Estimated by a model fitted to DFT

## Im-3m Na(110) on Fm-3m NbN(100)
ML-estimated r²SCAN+rVV10 results
work of separation (WoS): 0.67 J/m^2